A machine-learned model estimated all of the following values to approximate the stated functional; they are not calculations or measurements. Some random noise has been added.

Turning to P substituting for Se paired with Mo occupying one W site at nearest-neighbour distance in bulk 2H-WSe2, the estimated HSE06 defect-pair binding energy (all species neutral, positive for attraction) amounts to 0.5 eV.
The defect-pair binding energy (all species neutral, positive for attraction) for a complex of the Re_Sr substitutional defect and a single Ca atom replacing Sr at nearest-neighbour separation in tetragonal SrTiO3, according to estimated HSE06, is 0.7 eV.
The short answer is that the estimated r2SCAN+rVV10 relaxed adhesion energy (work per area to split the interface, minimized over which surface keeps the impurity) for the Sn(100)/Ti-ended Mn5Si3-type Ti5Si3(0001) junction incorporating 8.4 atoms of Cl per square nanometre (remark: this method has passed no lab check, and failed one on pairs that react) is about 0.3 J/m2.
Entry for In(101) on Nb-ended 211 MAX-type Nb2AlC(0001) with Cr at an areal density of 13.4 nm^-2 trapped beneath the film (remark: not checked against measurements): estimated r2SCAN relaxed work of separation (impurity left on the energetically preferred surface) = 2.90 J/m².
Turning to a complex of La on the Ge sublattice and a single Ta atom replacing Si at nearest-neighbour separation in SiGe, ordered as zinc blende (the real alloy is random), the estimated HSE06 binding energy (neutral pair relative to its separate neutral parts, positive if bound) amounts to 3.4 eV.
This section concerns one Ru atom in place of a host Al atom paired with the Mn-on-Al substitution at nearest-neighbour distance in wurtzite AlN, whose neutral-pair binding energy (positive when the pair is more stable than its separate neutral parts) in estimated HSE06 is about 1.2 eV.
